Machine-learning estimates, not calculations

Within ML-estimated r²SCAN+rVV10, I4/m Ba2CaWO6(101) with a Pca2_1 HfO2(210) overlayer is found to have a work of separation of 1.55 J m⁻². R-3m Ba3V2O8(0001) with a Pnma K2SO4(100) overlayer was studied in ML-estimated r²SCAN+rVV10, where its work of separation equals 0.7 J m⁻². Within ML-estimated r²SCAN+rVV10, Pmmn RuB2(001) with a Pm-3m TbZn(100) overlayer is found to have a work of separation of 4.01 J m⁻². Cmcm ScGe2(010) on Fddd RuGa2(111) was studied in ML-estimated r²SCAN+rVV10 (remark: this method failed a lab check: work of separation), where its work of separation equals 2.36 J m⁻².